amorphous 54B₂O₃–24P₂O₅–11Al₂O₃–11Li₂O (mol%) by ML-r2SCAN+rVV10 (remark: a learned potential made the glass) → density 2.19 g/cm^3
AlSi4As (space group P3m1), (11-20) surface, from the bulk band edges by ML-r2SCAN+rVV10 → ionization potential 5.05 eV
PtNi₄Fe₇Sr₆ (space group P1̄, triclinic) by ML-r²SCAN → predicted VBM–CBM gap 0.00 eV
amorphous 49.6HfO₂–22.6La₂O₃–20.3Ta₂O₅–7.5B₂O₃ (mol%) by ML-r2SCAN+rVV10 (remark: a learned potential made the glass) → energy of formation -3.47 eV/atom
SnScY (space group I4/mmm, tetragonal) by ML-GGA-PBEsol → ΔHf -0.70 eV/atom
Ba₂AsCl (space group R3̄m, rhombohedral) by ML-HSEsol → ε(0) 14.8
Tl(0001)–LiCl(001) (rock salt type) interface by ML-r2SCAN+rVV10 (remark: this method failed a lab check) → ideal work of separation 0.25 J/m²
Fe₂Rb₄Sb₄Se₅ (space group Pnma, orthorhombic) by ML-r2SCAN+rVV10 → ΔHf -0.70 eV/atom